# Values estimated by a neural network for possibly hypothetical materials

When Fe₄Ni₂Pt (space group I4/mmm, no. 139) is calculated with ML-DFT (r2SCAN), the density is 10 g/cm³.